| Crystal | Symmetry | Theory | Bulk modulus B<sub>0</sub> [GPa] |
|---|---|---|---|
| Cr<sub>4</sub>AlGaC<sub>2</sub> | P-6m2 | ML-r2SCAN | 148 |